# Machine-learning estimates for possibly hypothetical materials (not simulated directly)

ML-r²SCAN run on orthorhombic Be7N6Si (Pmm2) finished: electron effective mass m* = 0.50 mₑ
ML-r2SCAN, without spin-orbit coupling, over all directions run on Sc2Sn2O7 (Imma) finished: electron effective mass m* = 0.43 mₑ
ML-r2SCAN+rVV10 run on triclinic Mg14Rb3Sb5Sn4 (P-1) finished: electron effective mass m* = 0.43 mₑ
ML-r2SCAN+rVV10 run on orthorhombic Br6Rb3Sc (P212121) finished: electron effective mass m* = 18.9 mₑ
ML-r²SCAN run on monoclinic Cs2O8W (P21/c) finished: electron effective mass m* = 24.2 mₑ
ML-r²SCAN run on tetragonal AsK2O4Rb (I-42m) finished: electron effective mass m* = 0.47 mₑ
ML-r2SCAN+rVV10 run on rhombohedral Br2ClNa5O (R3) finished: electron effective mass m* = 0.39 mₑ
ML-r²SCAN run on hexagonal CdCs3H12Hg2Li3 (P63mc) finished: electron effective mass m* = 0.69 mₑ
ML-r2SCAN+U run on monoclinic IrNi3O12Sn2Sr3 (P21) finished: electron effective mass m* = 8.6 mₑ
ML-r²SCAN run on cubic Ag3Al2F12Na3 (Ia-3d) finished: electron effective mass m* = 0.58 mₑ
ML-r2SCAN+rVV10 run on monoclinic N3PaSr2 (C2/m) finished: electron effective mass m* = 0.67 mₑ
ML-r²SCAN run on Na2GdCl5 (Cm) finished: electron effective mass m* = 35 mₑ